Surrogate-model predictions

Within estimated HSE06, zirconium substituting for gallium beside a rhenium atom occupying a gallium site in zinc-blende GaAs [F-43m] (remark: shallow levels aren't counted) is found to have a thermodynamic charge transition level (+2/+1) from the valence band of 0.35 eV. Within ML-estimated HSE06, the W_Ga-F_i pair in wurtzite GaN (remark: shallow levels aren't counted) is found to have a position of the +1/0 level above the VBM of 2.34 eV.